Properties predicted by machine learning for possibly hypothetical materials (not calculations)

[ML-r2SCAN+rVV10 and r2SCAN] triclinic RaCaZnInAsP2 (P1, #1): magnitude of the piezoelectric charge constant under hydrostatic pressure = 5.88 pC/N
[ML-r²SCAN] cubic Ca4Al6O12Se (I-43m, #217): magnitude of the piezoelectric charge constant under hydrostatic pressure = 0.00 pC/N